# Approximate values from a learned model for possibly hypothetical materials

ZnHf2O5 (P63/mmc) was studied in ML-r²SCAN, where its hole eff. mass equals 1.87 m₀. tetragonal MnNiF₈ (I4̄) was studied in ML-r2SCAN+rVV10, where its hole eff. mass equals 13.7 m₀. monoclinic Si₅H₆LiI₃O₃ (P2₁/c) was studied in ML-r2SCAN+rVV10, where its hole eff. mass equals 2.50 m₀. Within ML-r2SCAN+rVV10, orthorhombic C₁₂H₁₂ZnO₆ (C222₁) is found to have a hole eff. mass of 6.0 m₀. Within ML-r2SCAN+rVV10, monoclinic CuAsO₃F·2H₂O (P2₁/c) is found to have a hole eff. mass of 14.6 m₀. orthorhombic Ni₂HfGe₂O₈ (Cmce) was studied in ML-r²SCAN, where its hole eff. mass equals 4.6 m₀. Within ML-r2SCAN, averaged at 300 K, over all directions, tetragonal Zr₂SrRaO₆ (P4/mmm) is found to have a direction-averaged hole mass of 1.99 m₀. Within ML-r2SCAN+rVV10, Ca3As4 (Fdd2) is found to have a hole eff. mass of 1.14 m₀.